These calculated values have been blurred a little, so none is exact

monoclinic HfO2, vacancy on the oxygen site beside substitutional indium on the hafnium sublattice / approximate HSE06 / binding energy associated with In_Hf(0) + v_O(+2) → In_Hf–v_O(+2): 0.64 eV
zinc-blende GaAs, substitutional S on the As sublattice beside Be substituting for Ga / approximate HSE06 / fixed-charge binding energy for Be_Ga(-1) + S_As(+1) → Be_Ga–S_As(0): 0.44 eV
cubic Y2O3 (space group Ia-3), single Al atom replacing Y and an extra O atom between lattice sites side by side / approximate HSE06 / stabilization energy of the pair in Al_Y(0) + O_i(0) → Al_Y–O_i(0): 1.31 eV
sinoite (Si2N2O), nearest-neighbour configuration of the H interstitial and an empty O lattice site / approximate HSE06 (remark: v_O–H_i(+3) is lower with its parts further apart; the atom fills the vacancy) / ε(+3/+1) referenced to the valence band edge: -0.24 eV
c-BN, C_B-Mg_B pair / approximate HSE06 / energy gain upon C_B(+1) + Mg_B(-1) → C_B–Mg_B(0): 0.55 eV
GaN (space group P63mc), Zr hopping via vacancies, wurtzite, on Ga's site, paired with a vacancy of Ga, charge -2 / approximate r2SCAN / rate-limiting migration barrier (in all three dimensions): 3.08 eV
monoclinic ZrO2, germanium in place of one zirconium atom beside a C_O substitution / approximate HSE06 / +4/+2 ionization level above the VBM: 2.84 eV
wurtzite AlN, nearest-neighbor pair of a nitrogen vacancy and a S_N substitution / approximate HSE06 (remark: S_N–v_N(+4) may not be converged) / stabilization energy of the pair in S_N(+1) + v_N(+3) → S_N–v_N(+4): -1.25 eV